Neural-network predictions for possibly hypothetical materials (not simulated directly).

Mg1 Mo1 Rh2 in P4/mmm, #123 by ML-r²SCAN → ρλ 8.0 ×10⁻¹⁶ Ω m²